Learned estimates of DFT results for real and hypothetical materials.

non-crystalline Co₇₆Hf₄P₂₀ by ML-r²SCAN (remark: a learned potential made the glass; the modulus is about 15% above a fully relaxed glass's) -> Young's modulus 166 GPa
orthorhombic La₇Ni₂Te₂ in Imm2, #44 by ML-r²SCAN -> bulk modulus 44.2 GPa